Task: estimate the ML-r2SCAN result for LiOsSiTa (space group P1).
Answer: mean electron effective mass 0.44 m_e

Task: estimate the ML-r2SCAN result for TlSc(AlO3)2 (space group R-3).
Answer: mean electron effective mass 0.53 m_e

Q: What does ML-r2SCAN+rVV10 give for AgNaO₈Re₂ (space group C2/m)?
A: The mean electron effective mass is 3.4 m_e.

Task: estimate the ML-r2SCAN+U result for O₉V₂Zr₃ (space group C2/c).
Answer: mean electron effective mass 8.7 m_e

Task: estimate the ML-r2SCAN+rVV10 result for Cs2NaYBr6 (space group R-3m).
Answer: mean electron effective mass 2.55 m_e

Q: What does ML-r2SCAN+U give for CaVP2O7 (space group P-1)?
A: The mean electron effective mass is 0.57 m_e.

Task: estimate the ML-r2SCAN+rVV10 result for AlK₂NaP₂ (space group Ibam).
Answer: mean electron effective mass 0.42 m_e

Q: What does ML-r2SCAN+rVV10 give for H₂HoNO₅ (space group P2₁)?
A: The mean electron effective mass is 7.9 m_e.